Calculated results with some random noise added

When vacancy-assisted diffusion of substitutional B on In sites in bixbyite In<sub>2</sub>O<sub>3</sub> (charge state -3) is calculated with approximate HSE06, the 3D migration barrier is 2.72 eV.
When an Al–Mn defect pair (Al<sub>Ga</sub>–Mn<sub>Ga</sub>) in wurtzite GaN (P6<sub>3</sub>mc, no. 186) is calculated with approximate HSE06, the acceptor level (1-/0) above E<sub>v</sub> is 1.65 eV.
We ran approximate HSE06 on a B–vacancy defect pair (B<sub>C</sub>–Va<sub>Si</sub>) in 4H-SiC (remark: B_C–v_Si(-1) can rearrange into a lower defect; B_C–v_Si can rearrange into a lower defect; v_Si can rearrange into a lower defect) and found that its binding energy for E<sub>F</sub> = E<sub>v</sub> + E<sub>g</sub>/2 (positive = bound) is 0.86 eV.
We ran approximate r2SCAN on Zn diffusing interstitially in hexagonal BN (charge state 0) and found that its migration energy barrier E<sub>m</sub> parallel to the (0 0 1) plane is 0.34 eV.
When a Mg–Ti defect pair (Mg<sub>Zr</sub>–Ti<sub>Zr</sub>) in monoclinic ZrO<sub>2</sub> (P2<sub>1</sub>/c, no. 14) is calculated with approximate HSE06, the binding energy for (Mg<sub>Zr</sub>–Ti<sub>Zr</sub>)<sup>2-</sup> from Mg<sub>Zr</sub><sup>2-</sup> + Ti<sub>Zr</sub><sup>0</sup> (positive = bound) is 0.05 eV.
When a Mg–O defect pair (Mg<sub>C</sub>–O<sub>C</sub>) in diamond (C) is calculated with approximate HSE06, the double acceptor level (2-/1-) above E<sub>v</sub> is 3.96 eV.
When a F–vacancy defect pair (F<sub>O</sub>–Va<sub>O</sub>) in zircon-type HfSiO<sub>4</sub> is calculated with approximate HSE06 (remark: the host may rearrange around F_O(-1)), the binding energy for (F<sub>O</sub>–Va<sub>O</sub>)<sup>2-</sup> from F<sub>O</sub><sup>1-</sup> + Va<sub>O</sub><sup>1-</sup> (positive = bound) is 0.09 eV.
When vacancy-assisted diffusion of substitutional Sc on Y sites in bixbyite Y<sub>2</sub>O<sub>3</sub> (charge state -3) is calculated with approximate HSE06, the 3D migration barrier is 2.9 eV.
We ran approximate HSE06 on an O–Zn defect pair (O<sub>N</sub>–Zn<sub>Al</sub>) in wurtzite AlN (P6<sub>3</sub>mc, no. 186) and found that its binding energy for E<sub>F</sub> = E<sub>v</sub> + E<sub>g</sub>/2 (positive = bound) is 1.02 eV.
When a beryllium divacancy (Va<sub>Be</sub>–Va<sub>Be</sub>) in wurtzite BeO (P6<sub>3</sub>mc, no. 186) is calculated with approximate HSE06 (remark: v_Be–v_Be(-4) may not be converged; v_Be–v_Be can rearrange into a lower defect), the binding energy for E<sub>F</sub> = E<sub>v</sub> + E<sub>g</sub>/2 (positive = bound) is -2.21 eV.
When Cl on S's site next to Se on S's site in 2H-MoS2 (P63/mmc) is calculated with approximate HSE06 (remark: Cl_S–Se_S(0) has its parts in two layers), the donor level (0/1+) above E<sub>v</sub> is 0.91 eV.
We ran approximate HSE06 on Ti migration by the interstitial mechanism in GeO2 (P3121) (α-quartz, charge +4) and found that its E<sub>m</sub> along [0 0 1] is 0.75 eV.